Estimated by a model fitted to DFT

We ran ML-predicted HSE06 hybrid DFT on interstitial Fe complexed with Fe replacing C in 4H-SiC and found that its association energy (> 0 is attractive) for Fe_{C}^{-} + Fe_{i}^{+} -> (Fe_{C}–Fe_{i})^{0} is 1.69 eV.
When a Hf monovacancy complexed with N replacing O in monoclinic HfO2 in P21/c is calculated with ML-predicted HSE06 hybrid DFT (remark: shallow levels aren't counted), the transition level (4+/3+) above E_v is 0.27 eV.
We ran ML-HSE06 hybrid DFT on Si replacing O complexed with S replacing O in β-Ga2O3 in C2/m (remark: shallow levels aren't counted) and found that its transition level (2+/0) above E_v is 2.42 eV.
We ran surrogate HSE06 hybrid DFT on Ca on Al's site next to interstitial Ni in wurtzite AlN in P63mc and found that its association energy (> 0 is attractive) for Fermi level at the conduction band minimum is 0.32 eV.